Machine-learning estimates, not calculations

Q: What does ML-estimated r2SCAN+rVV10 give for the Nb(100)/ErMg(100) interface?
A: The W_sep is 2.86 J m-2.

Task: estimate the ML-estimated r2SCAN+rVV10 result for Cmcm FeAl6(100) on I41md TaAs(001).
Answer: W_sep 3.93 J m-2

Task: estimate the ML-estimated r2SCAN+rVV10 result for the V6Si5(110)/TaB(010) interface.
Answer: W_sep 5.28 J m-2

Task: estimate the ML-estimated r2SCAN+rVV10 result for the Pd3S(111)/Na(100) interface.
Answer: W_sep 1.56 J m-2

Task: estimate the ML-estimated r2SCAN+rVV10 result for Ir(111) in contact with TiO2(001) (anatase type) (remark: this method failed a lab check: a work of adhesion's change between two substrates).
Answer: W_sep 1.34 J m-2

Q: What does ML-estimated r2SCAN+rVV10 give for the Bi2Ir2O7(100)/KCl(100) interface (remark: this method failed a lab check: work of separation)?
A: The W_sep is 0.32 J m-2.

Q: What does ML-estimated r2SCAN+rVV10 give for the TeO3(01-12)/Cu2O(110) interface?
A: The W_sep is 1.99 J m-2.

Q: What does ML-estimated r2SCAN+rVV10 give for the Cu(100)/RbLaSe2(11-20) interface (remark: this method failed a lab check: work of separation)?
A: The W_sep is 1.05 J m-2.

Task: estimate the ML-estimated r2SCAN+rVV10 result for the Cu(100)/Mo3Te4(10-11) interface.
Answer: W_sep 1.57 J m-2

Q: What does ML-estimated r2SCAN+rVV10 give for the Rh(111)/Ti8C5(0001) interface?
A: The W_sep is 5.98 J m-2.

Q: What does ML-estimated r2SCAN+rVV10 give for the Zr3Al3C5(0001)/LaCd(110) interface?
A: The W_sep is 2.11 J m-2.

Task: estimate the ML-estimated r2SCAN+rVV10 result for the FeAl3Si2(110)/YZn(110) interface.
Answer: W_sep 2.52 J m-2